Output of a DFT surrogate (not simulated directly):

With ML-r2SCAN+rVV10, we obtain for the MgNiIn (210) surface (space group #216) a surface energy of 1.3 J m-2.
Calculations on the Ba$_8$Ca$_2$As$_6$O$_{25}$ (10$\bar{1}$2) surface (space group #143) with ML-r2SCAN yield a surface energy of 0.7 J m-2.
Calculations on the (011) surface of ScTa3N4 (space group Pmma) with ML-r2SCAN yield a surface energy of 2.6 J m-2.
Calculations on the Cs$_2$Li$_2$CuAlS$_4$ (103) surface (space group #72) with ML-r2SCAN yield a surface energy of 0.3 J m-2.
With ML-r2SCAN+rVV10, we obtain for the Y$_3$InS$_6$ (10$\bar{1}$) surface (space group #11) a surface energy of 0.7 J m-2.
With ML-r2SCAN+rVV10, we obtain for the orthorhombic Ag$_8$SiS$_6$ (201) surface a surface energy of 0.5 J m-2.
With ML-r2SCAN, we obtain for the (01-15) surface of Hf8As2CN2 (space group R-3m) a surface energy of 1.8 J m-2.
Calculations on the SnPSe (001) surface (space group #62) with ML-r2SCAN yield a surface energy of 0.1 J m-2.
Calculations on the CaCu$_4$Ga$_2$ (110) surface (space group #140) with ML-r2SCAN yield a surface energy of 1.2 J m-2.
Calculations on the ScPdPt$_2$ (201) surface (space group #123) with ML-r2SCAN yield a surface energy of 2.0 J m-2.
Calculations on the ordered BeHg$_{0.5}$Cd$_{0.5}$S$_2$ (100) surface (space group #31) with ML-r2SCAN yield a surface energy of 0.4 J m-2.
Calculations on the (001) surface of TiGe2O6 (space group P4/n) with ML-r2SCAN+U yield a surface energy of 0.6 J m-2.
With ML-r2SCAN+rVV10, we obtain for the Bi$_3$ScO (110) surface (space group #221) a surface energy of 0.4 J m-2.
Calculations on the ScPt$_4$Zn$_{11}$ (110) surface (space group #123) with ML-r2SCAN yield a surface energy of 1.3 J m-2.
Calculations on the Hf$_2$Nb$_2$C$_3$ (120) surface (space group #12) with ML-r2SCAN yield a surface energy of 2.3 J m-2.
With ML-r2SCAN+rVV10, we obtain for the Zn(SH)F (010) surface (space group #14) a surface energy of 0.3 J m-2.
With ML-r2SCAN, we obtain for the (110) surface of ZnGeAs2 (space group I-42d) a surface energy of 0.7 J m-2.
With ML-r2SCAN+rVV10, we obtain for the TaWS$_4$ (131) surface (space group #35) a surface energy of 0.9 J m-2.
Calculations on the (001) surface of RbLiZrS3 (space group P21/m) with ML-r2SCAN+rVV10 yield a surface energy of 0.4 J m-2.
With ML-r2SCAN+rVV10, we obtain for the (311) surface of GePbI8 (space group P213) a surface energy of 0.1 J m-2.
Calculations on the Tl$_6$SnMo$_3$O$_{14}$ (110) surface (space group #5) with ML-r2SCAN yield a surface energy of 0.2 J m-2.
Calculations on the Cs$_2$LiTlF$_6$ (111) surface (space group #225) with ML-r2SCAN yield a surface energy of 0.3 J m-2.
Calculations on the Nb$_2$AsSe$_2$ (0001) surface (space group #194) with ML-r2SCAN yield a surface energy of 0.1 J m-2.
Calculations on the Ba$_2$Ca$_2$AsNH$_2$ (20$\bar{1}$) surface (space group #4) with ML-r2SCAN+rVV10 yield a surface energy of 0.6 J m-2.
Calculations on the Y$_5$AlCo$_{12}$C (103) surface (space group #107) with ML-r2SCAN yield a surface energy of 1.8 J m-2.
Calculations on the Sc$_6$ZrN$_7$ (10$\bar{1}$) surface (space group #12) with ML-r2SCAN yield a surface energy of 1.4 J m-2.
With ML-r2SCAN, we obtain for the Ti$_2$C (100) surface (space group #58) a surface energy of 2.6 J m-2.
Calculations on the Ti$_2$Ni (01$\bar{1}$2) surface (space group #164) with ML-r2SCAN yield a surface energy of 2.1 J m-2.
Calculations on the Ag$_3$GaHfN$_4$ (010) surface (space group #44) with ML-r2SCAN yield a surface energy of 0.8 J m-2.
Calculations on the TlEu$_2$Se$_3$ (121) surface (space group #71) with ML-r2SCAN+rVV10 yield a surface energy of 0.6 J m-2.
With ML-r2SCAN, we obtain for the LaAg$_2$Zn$_4$ (001) surface (space group #139) a surface energy of 1.0 J m-2.
With ML-PBEsol, we obtain for the Sc$_5$PSe$_4$ (103) surface (space group #71) a surface energy of 0.6 J m-2.